Calculated results with some random noise added

We ran approximate r²SCAN on migration of the P interstitial in monoclinic hafnium oxide (+5 charge state) and found that its migration barrier within the (1 0 0) plane is 2.43 eV.

We ran approximate HSE06 on In migration by the vacancy mechanism in CdTe (space group F-43m) (zinc-blende, on Cd's site, paired with a vacancy of Cd, charge -1) and found that its migration barrier for 3D percolation is 1.77 eV.